Within an ML model of the study of adsorption in HSE06+D4 (starting from r²SCAN's structures), the (10-14) surface of TiHfN2 (R-3m) is found to have an energy of adsorption of CO from the D4-corrected HSE06 hybrid functional of -1.01 eV. Within ML-r²SCAN+rVV10, amorphous Si61Sn39 oxide (remark: a learned potential made the glass) is found to have a formation energy of -2.43 eV per atom. Sm in contact with AlN(101̄0) was studied in ML-r2SCAN, where its interfacial energy γ equals 0.68 J m⁻². Within ML-r²SCAN+rVV10 with HSE06 band edges, an AgYTe₂(100) (P4̄2₁m)/CuBS₂(103) (I4̄2d) junction is found to have a valence band step from CuBS₂ to AgYTe₂ of 0.58 eV. Within ML-r²SCAN+rVV10, CdPa2NpO8 (I-4m2) is found to have an electron effective mass m* of 8.5 m_e. amorphous Sb67Mg33 oxide was studied in ML-r²SCAN+rVV10 (remark: a learned potential made the glass), where its formation energy equals -1.92 eV per atom. H₆HfRb₂ (Ama2, orthorhombic) was studied in ML-r2SCAN, where its hole effective mass mh* equals 2.05 m_e. Within ML-HSE06, Sn2UO5 (C2/c) is found to have a predicted Eg of 2.55 eV. Within ML-r²SCAN+rVV10, non-crystalline (SiO₂)₀.₇₆₅(Y₂O₃)₀.₁₇₉(Na₂O)₀.₀₅₆ (remark: a learned potential made the glass) is found to have a volumetric mass density of 3.25 g cm⁻³. Within ML-HSE06, Mn₃Pd₂RuSr₃ (P6̄2m, hexagonal) is found to have a predicted Eg of 0.00 eV. Within ML-r2SCAN, non-crystalline (Al₂O₃)₀.₉₁(In₂O₃)₀.₀₉ (remark: a learned potential made the glass) is found to have a static relative permittivity of 9.2. Within ML-r2SCAN, a Cu₂In₂Mg(0001) slab (P3̄m1, trigonal) is found to have a workfunction of 4.18 eV. Within ML-r²SCAN with hybrid band edges, amorphous Ge0.9Al0.1O1.95 on GaN (remark: a learned potential made the glass; this method failed a lab check) is found to have an electron barrier height of 1.10 eV. Within ML-r²SCAN+D4, K₃Nd₆S₁₅Ta₂V (Cmcm, orthorhombic) is found to have a formation energy of -1.92 eV per atom. β-Ga2O3/β-AlGaO3 on β-LuInO3(001) was studied in an ML model of a dielectric-dependent hybrid with spin–orbit coupling (remark: this method failed a lab check), where its valence band step from β-AlGaO₃ to β-Ga₂O₃ equals 0.12 eV. Within ML-PBEsol, AgAuGa (P6̄m2, hexagonal) is found to have a formation energy of -0.08 eV per atom. Within ML-r²SCAN+rVV10, LaSbO3 (P21/m) is found to have a hole effective mass mh* of 1.10 m_e. Within ML-r2SCAN, a CrO₈P₂Sb(111̄) slab (P2₁/m, monoclinic) is found to have an ionization energy of 7.16 eV. C₁₀H₈CoN₆O₄S₂ (P1̄, triclinic) was studied in ML-r²SCAN+rVV10 (remark: without LO-TO splitting), where its maximum zone-center phonon frequency (no LO-TO splitting) equals 3327 cm⁻¹. Within ML-HSE06 with spin–orbit coupling, the interface of ZnTe₀.₁₂₅Se₀.₈₇₅ with Zn₀.₅₆₂₅Hg₀.₄₃₇₅S, pseudomorphic on In₀.₁₂₅Ga₀.₈₇₅As(001) (remark: this method failed a lab check) is found to have a conduction band step from ZnSe₀.₈₇₅Te₀.₁₂₅ to Hg₀.₄₃₇₅Zn₀.₅₆₂₅S of -0.90 eV. Within ML-r²SCAN+rVV10, bilayer GaNH3F3 (remark: this method failed a lab check) is found to have a work of adhesion (Wad) of 0.538 J m⁻². Within ML-r²SCAN with HSE06 band edges, MgAg in contact with AlGaSb₂(001) (remark: this method failed a lab check) is found to have an electron injection barrier of 0.36 eV. Within ML-HSE06, an Ag₄GaLi₁₅Mg₂S₁₃(101) slab (I4̄2m, tetragonal) (from the bulk band edges) is found to have an ionization energy of 5.45 eV. Within an ML model of a dielectric-dependent hybrid with spin–orbit coupling, K0.5Na0.5TaO3/PbSnO3 on LaAl0.5Ga0.5O3(001) (remark: this method failed a lab check) is found to have a valence band step from PbSnO₃ to K₀.₅Na₀.₅TaO₃ of -0.86 eV. Within an ML model of a dielectric-dependent hybrid with spin–orbit coupling, the interface of Pb₀.₅Sr₀.₅SnO₃ with Y₀.₅La₀.₅LuO₃, pseudomorphic on SrHf₀.₇₅Ti₀.₂₅O₃(001) (remark: this method failed a lab check) is found to have a valence band step from La₀.₅Y₀.₅LuO₃ to Sr₀.₅Pb₀.₅SnO₃ of -0.13 eV. R3c ZnSnO3(11-20) on P4/nmm Ba2OTe(001) was studied in ML-r²SCAN+rVV10 (remark: this method failed a lab check), where its ideal work of separation (W_sep) equals 0.87 J m⁻². Within ML-r²SCAN with HSE06 band edges, Br on S's site in AgHgAsS3 (Cc) (remark: further charges may be stable) is found to have an E(+/0) - E_VBM of 1.46 eV. Hf2CuGa3 (P63/mmc) was studied in ML-r2SCAN, where its predicted Eg equals 0.00 eV. Pt(111) deposited on Sc-terminated ScB₂(112̄1) was studied in ML-r²SCAN+rVV10 (remark: this method failed a lab check), where its separation work equals 3.99 J m⁻². Within ML-r²SCAN+rVV10, R-3c AlF3(10-14) on Pm-3m ZrRu(110), fit 2 (remark: this method failed a lab check) is found to have an ideal work of separation (W_sep) of 1.61 J m⁻². a film of YGe(010) (Cmcm) on Al₂O₃(112̄3) (R3̄c) was studied in ML-r²SCAN+rVV10 with HSE06 band edges (remark: this method failed a lab check), where its electron injection barrier equals 3.17 eV. H₁₄MoN₄O₂Si₁₈ (P1̄, triclinic) was studied in ML-r²SCAN+rVV10, where its predicted Eg equals 1.06 eV.